La12Ni9Ge2Pd3Pt2 (P-43m) by ML-DFT-r2SCAN -> formation energy per atom -0.57 eV atom⁻¹